ML-r2SCAN predicts that Ba3SnS5 in P4/ncc has an electronic contribution to the dielectric constant from r2SCAN of 5.04.
ML-r2SCAN predicts that a neutral Si monovacancy in triiron silicide in Pnma (μ_Si at the Si-rich limit) has a formation energy E_f of 2.14 eV.
ML-r²SCAN+rVV10 predicts that Cs2LiHTe in P4/mmm has an estimated band-gap energy of 2.70 eV.
ML-r2SCAN predicts that non-crystalline Ge0.51Ba0.4Ca0.09O0.44N0.71 (remark: a learned potential made the glass) has an ε(0) of 14.6.
ML-r²SCAN+rVV10 gives C10H12Br4N2Pb in C2/m an effective mass (holes) of 1.14 mₑ.
ML-HSE06 predicts that a P monovacancy in ZnNiP4O12 in C2/c (remark: further charges may be stable) has a trap level E_t − E_v (−/0) of 2.48 eV.
ML-DD-RSH-CAM gives substitutional In on the Sn site in orthorhombic dicalcium stannide (remark: further charges may be stable) a trap level E_t − E_v (0/+) of 0.01 eV.
ML-r²SCAN+rVV10 with HSE06 band edges predicts that the tetragonal CuGaSe2(101)/hexagonal BeO(10-10) heterointerface has a band offset VBM(CuGaSe2) − VBM(BeO) of 3.48 eV.